Machine-learning estimates, not calculations

formula; method; remark; work of separation [J/m²]
Cmc21 WP2(021) on R-3m NaN3(01-12); estimated r2SCAN+rVV10; this method failed a lab check: work of separation; 0.32
P63/mmc Ru(0001) on F-43m CdTe(110); estimated r2SCAN+rVV10; this method failed a lab check: work of separation; 1.61
Rh(111) on top of Cu₂CdGeTe₄(103); estimated r2SCAN+rVV10; this method failed a lab check: work of separation; 2.32
Mo₂GaC(101̄0) on top of Ti₂GaN(101̄0); estimated r2SCAN+rVV10; -; 4.04
AlB₂(0001) on top of CuAl₂(101); estimated r2SCAN+rVV10; -; 2.39
Zr₃Te(110) on top of CoGe₂(201); estimated r2SCAN+rVV10; -; 4.68
TiAl₃(112) on top of Sr₂Ge(001); estimated r2SCAN+rVV10; this method failed a lab check: work of separation; 1.35
Im-3m Mo(100) on I4/m Ta4N5(001); estimated r2SCAN+rVV10; -; 5.53
P4/mmm CoPt(100) on R3m InGaZnO4(11-20); estimated r2SCAN+rVV10; this method failed a lab check: work of separation; 1.92
Pm-3m YbPd(110) on P-3m1 SrMg2Bi2(0001); estimated r2SCAN+rVV10; this method failed a lab check: work of separation; 1.36
V₂GaC(0001) on top of Cu₂ZnGeSe₄(101); estimated r2SCAN+rVV10; this method failed a lab check: work of separation; 3.42
P-6m2 ZrTe(10-10) on F-43m ZnTe(100); estimated r2SCAN+rVV10; this method failed a lab check: work of separation; 0.33
P4/mmm CoPt(101) on Fm-3m CdF2(110); estimated r2SCAN+rVV10; this method failed a lab check: work of separation; 1.08
TiSi₂(021) [Cmcm] on top of TiAlN₂(001) [rock salt (100)]; estimated r2SCAN+rVV10; -; 2.13
ZrGe₂(001) on top of Sr₂NI(101̄4); estimated r2SCAN+rVV10; this method failed a lab check: work of separation; 0.92
Hf₂Si(211) on top of UO₂F₂(0001); estimated r2SCAN+rVV10; this method failed a lab check: work of separation; 1.87
I4/mmm Ba2ZrS4(001) on Fm-3m SrF2(111); estimated r2SCAN+rVV10; -; 0.43
Pd(111) on top of CuInSe₂(101); estimated r2SCAN+rVV10; this method failed a lab check: work of separation; 1.84
PdHg(101) on top of Ta₂C(011̄1); estimated r2SCAN+rVV10; -; 2.69
P6/mmm La10Si8O3(10-10) on Fm-3m Ag(100); estimated r2SCAN+rVV10; -; 1.77
Cmc21 K2S3(010) on Pna21 ZnSiN2(010); estimated r2SCAN+rVV10; -; 0.84
RbF(100) on top of NaMgF₃(101); estimated r2SCAN+rVV10; -; 1.12
I-42d ZnSiAs2(101) on I-42d CuGaSe2(101); estimated r2SCAN+rVV10; -; 0.65
AuSn₄(110) on top of RuSi(100); estimated r2SCAN+rVV10; this method failed a lab check: work of separation; 2.32
Ba₃SnO(111) on top of PbTi₃O₇(001); estimated r2SCAN+rVV10; this method failed a lab check: work of separation; 1.92
PtIn₂(110) on top of NiGe(001); estimated r2SCAN+rVV10; -; 1.89
P21/m HfSe3(10-1) on P-31m SrSb2O6(10-11); estimated r2SCAN+rVV10; -; 0.55
Fm-3m GdSb(100) on R-3c NaNO3(11-20); estimated r2SCAN+rVV10; this method failed a lab check: work of separation; 1.01
LiPb(112̄0) on top of AlB2-type YSi₂(101̄0); estimated r2SCAN+rVV10; -; 1
YPd₃(100) on top of TiTc(100); estimated r2SCAN+rVV10; -; 4.17
AuSn₄(010) on top of Hf₂Si(001); estimated r2SCAN+rVV10; -; 3.21
I-42d ZnSnP2(110) on I4/mmm SrO2(001); estimated r2SCAN+rVV10; -; 0.61